* PdOsS₃ (No. 10): ML-HSE predicted band gap 0.00 eV
* Ir (001) bonded to diamond-structured C (111): ML-r2SCAN+rVV10 with HSE06 band edges electron barrier 4.08 eV
* Ba₃Pd₄Sn₄(103) surface (No. 71): ML-r²SCAN surface energy 0.65 J/m²
* Ir₃Re gate electrode on amorphous SiO₂: ML-r²SCAN (remark: a learned potential made the glass; this method failed a lab check) effective work function 4.76 eV